Machine-learning estimates, not calculations

crystal	symmetry	system	functional	result
hexagonal La2O3	P-3m1, #164	sulfur replacing oxygen neighboring a copper interstitial	ML-estimated HSE06	association energy (S(O)^{6+} + Cu(i)^{2+} → (S(O)-Cu(i))^{8+}, isolated defects minus complex) -1.57 eV
quartz (SiO2)	P3221, #154	carbon interstitial neighboring a lithium interstitial	surrogate HSE06	association energy (C(i)^{0} + Li(i)^{1+} → (C(i)-Li(i))^{1+}, isolated defects minus complex) 0.49 eV
Ge-I	-	silver substitutional neighboring the germanium self-interstitial	surrogate HSE06	association energy (Ag(Ge)^{1-} + Ge(i)^{0} → (Ag(Ge)-Ge(i))^{1-}, isolated defects minus complex) 1.9 eV
HfZrO4	Pc	Ge on Hf's site next to a vacancy of O, an ordered alloy	estimated HSE06	association energy (Fermi level at the conduction band minimum, isolated defects minus complex) 0.43 eV